Estimates, from a fitted model

Columns: ML-estimated fundamental gap [eV]; ML-estimated total thermal conductivity [W/(m K)]
SrLu₂Se₄ 2.32 1.75
Lu₂NiGe₄O₁₂ (P1̄, #2) 4.31 3.67
Sc2Sb3Pb3S6Cl9 2.13 0.66
Ge₂S₃Sb₂Te₂ 0.95 0.71
Fe₀.₁₃₆Ce₀.₀₃₄ZrSe₂ 0.54 2.06
SrReH₉ 3.73 2.23
Sr2Mn0.9Ni0.1Si2O7 4.60 2.09
SrMg₂P₂ 2.09 6.9
BaHf₀.₉Mg₀.₁O₃ 5.16 3.83
KNaO 3.37 2.67
Zn₁.₄₆Cd₁.₅₄P₂ 0.97 2.19
PS3 2.88 3.54
K₂TiCu₂Se₄ 1.73 1.09
LiI₀.₅₃Br₀.₄₇ 6.17 0.95
Ru0.24Ge0.76O2 2.22 9.0
Cu₃AsSe₄I 1.12 1.28